Q: What does ML-r²SCAN+U+rVV10 give for the (111) Na2MoO4 surface [Cmcm]?
A: The VBM depth below vacuum is 6.62 eV.

Task: estimate the ML-HSE06 result for ScTiVO4 [P4_1].
Answer: high-frequency dielectric constant 5.22

Task: estimate the ML-r²SCAN+rVV10 with HSE06 band edges result for a P4/mmm FePt(001)/Pa-3 ZnSe2(100) stack (remark: this method failed a lab check).
Answer: φBn 1.44 eV

Task: estimate the ML-r2SCAN result for (TeO2)0.925(La2O3)0.075 glass (remark: a learned potential made the glass).
Answer: predicted electronic band gap taking tail states into account 2.46 eV